Estimated by a model fitted to DFT

cubic scandium arsenide (100) grown on cubic VFeSb(100) | ML-predicted r2SCAN+rVV10 (remark: this method failed a lab check: work of separation) | interface separation energy: 2.65 J m-2
orthorhombic InGaN₂(010) [wurtzite (10-10)] grown on tetragonal AlGaAs₂(112) [zincblende (110)] | ML-predicted r2SCAN+rVV10 | interface separation energy: 2.22 J m-2
P-3m1 Ta2C(0001) on Fm-3m RbI(110) | ML-predicted r2SCAN+rVV10 (remark: this method failed a lab check: work of separation) | interface separation energy: 0.51 J m-2
cubic gadolinium antimonide (100) grown on orthorhombic Si₂CN₄(100) | ML-predicted r2SCAN+rVV10 (remark: this method failed a lab check: work of separation) | interface separation energy: 1.39 J m-2
orthorhombic ZrPtGe(100) grown on hexagonal pentatitanium trisilicide (101̄0) | ML-predicted r2SCAN+rVV10 | interface separation energy: 3.87 J m-2
cubic potassium(100) grown on cubic chromium(100) | ML-predicted r2SCAN+rVV10 | interface separation energy: 0.62 J m-2
cubic FeNi₃(110) grown on rhombohedral sodium nitrate (101̄1) | ML-predicted r2SCAN+rVV10 (remark: this method failed a lab check: work of separation) | interface separation energy: 0.89 J m-2
cubic aluminum antimonide (111)B grown on rhombohedral Bi₂Te₂Se(0001) | ML-predicted r2SCAN+rVV10 | interface separation energy: 0.33 J m-2
cubic MgAu(111) grown on cubic ceria(111) | ML-predicted r2SCAN+rVV10 (remark: this method failed a lab check: work of separation) | interface separation energy: 1.51 J m-2
C2/m Ni3Sn4(100) on Pm-3m CoGa(110) | ML-predicted r2SCAN+rVV10 | interface separation energy: 2.68 J m-2
R-3m RbDyS2(10-14) on R-3m RbLuO2(10-14) | ML-predicted r2SCAN+rVV10 | interface separation energy: 0.8 J m-2
monoclinic zirconium trisulfide (001) grown on cubic zirconia(110) | ML-predicted r2SCAN+rVV10 | interface separation energy: 0.63 J m-2